Estimates from a network trained on simulations for known or invented materials (not simulated directly):

1. tetragonal CMnN2Ta2 in I4/mmm, tetragonal: ML-DFT (r2SCAN) estimated band-gap energy 0.00 eV
2. Hf2Ti3TaN6 in C2/m: ML-DFT (r2SCAN) estimated band-gap energy 0.00 eV
3. svabite (As3Ca5FO12): ML-r2SCAN+rVV10 estimated band-gap energy 5.07 eV
4. orthorhombic K2RbSeTe3V in Pmn2_1, orthorhombic: ML-r2SCAN+rVV10 estimated band-gap energy 0.98 eV